ML-r²SCAN gives Ga5RhCa [P4/mmm, tetragonal] an imaginary part of the interband dielectric function at 2 eV of 25.1.
ML-r²SCAN predicts that Ca2MnSi [Amm2] has an imaginary part of the interband dielectric function at 2 eV of 14.8.
ML-r²SCAN predicts that Ti5Ta [Cmcm] has an imaginary part of the interband dielectric function at 2 eV of 19.9.
ML-r²SCAN predicts that Ni4Co2Zr [I4/mmm, tetragonal] has an imaginary part of the interband dielectric function at 2 eV of 26.4.
ML-r²SCAN gives Sn2GaFe [P-3m1, trigonal] an imaginary part of the interband dielectric function at 2 eV of 28.8.
ML-r²SCAN gives Se5Pd [P4/mmm] an imaginary part of the interband dielectric function at 2 eV of 17.3.
ML-r²SCAN gives Cu2MoGeC [P4/mmm, tetragonal] an imaginary part of the interband dielectric function at 2 eV of 20.5.
ML-r²SCAN predicts that Ba6Sr4Zn5In5 [P4/mmm] has an imaginary part of the interband dielectric function at 2 eV of 13.0.
ML-r²SCAN predicts that V8Cr3Ti [P3m1, trigonal] has an imaginary part of the interband dielectric function at 2 eV of 35.9.
ML-r²SCAN predicts that In3Hg8Li2 [Cmmm, orthorhombic] has an imaginary part of the interband dielectric function at 2 eV of 18.0.
ML-r2SCAN+rVV10 predicts that Nd2Sb [I4/mmm] has an imaginary part of the interband dielectric function at 2 eV of 11.4.
ML-r²SCAN gives Zr2TaC2 [C2/c] an imaginary part of the interband dielectric function at 2 eV of 14.9.
ML-r²SCAN gives Zn2Rh4TiGe [P4/mmm, tetragonal] an imaginary part of the interband dielectric function at 2 eV of 21.5.
ML-r²SCAN gives WAs12Zn3 [P4/mmm, tetragonal] an imaginary part of the interband dielectric function at 2 eV of 20.7.
ML-r²SCAN gives Pt2LaP2 [I4/mmm, tetragonal] an imaginary part of the interband dielectric function at 2 eV of 15.2.
ML-r²SCAN predicts that V3Ir4Pt3Rh6 [Pmm2] has an imaginary part of the interband dielectric function at 2 eV of 48.5.